Machine-learning estimates, not calculations

[surrogate r2SCAN+rVV10] Pnma CaSnO3(010) on Pmc21 AlInN2(100) [wurtzite (11-20)]: work per unit area to separate the interface into two free surfaces = 3.25 J m-2
[surrogate r2SCAN+rVV10] tetragonal Dy2O2Te(103)/hexagonal PrBr3(10-11): work per unit area to separate the interface into two free surfaces = 0.55 J m-2
[surrogate r2SCAN+rVV10] tetragonal TaO2(100)/cubic Si(111) (remark: this method failed a lab check: work of separation): work per unit area to separate the interface into two free surfaces = 1.53 J m-2
[surrogate r2SCAN+rVV10] hexagonal NbSi2(10-10)/cubic Cu15Si4(110): work per unit area to separate the interface into two free surfaces = 3.68 J m-2
[surrogate r2SCAN+rVV10] cubic ZrRu(111)/hexagonal Er(0001): work per unit area to separate the interface into two free surfaces = 3.83 J m-2
[surrogate r2SCAN+rVV10] tetragonal Ti5Te4(110)/orthorhombic Ba3GeO(010) (remark: this method failed a lab check: work of separation): work per unit area to separate the interface into two free surfaces = 0.96 J m-2
[surrogate r2SCAN+rVV10] C2/m Sc2Si2O7(110) on Fm-3m NaF(100): work per unit area to separate the interface into two free surfaces = 0.82 J m-2
[surrogate r2SCAN+rVV10] Pm-3m TmTl(110) on P3221 SiO2(10-10) (remark: this method failed a lab check: work of separation): work per unit area to separate the interface into two free surfaces = 2.98 J m-2
[surrogate r2SCAN+rVV10] CaO(110) (rock salt type)/Pt(001) interface (remark: this method failed a lab check: a work of adhesion's change between two substrates): reversible work per unit area to separate the interface into two free surfaces = 2.07 J m-2
[surrogate r2SCAN+rVV10] cubic Au(110)/TiSi2(001) (Cmcm): work per unit area to separate the interface into two free surfaces = 2.52 J m-2
[surrogate r2SCAN+rVV10] cubic GaP(100)/orthorhombic GeSe(001): work per unit area to separate the interface into two free surfaces = 0.76 J m-2
[surrogate r2SCAN+rVV10] orthorhombic CrB4(001)/trigonal PtSe2(0001): work per unit area to separate the interface into two free surfaces = 1.17 J m-2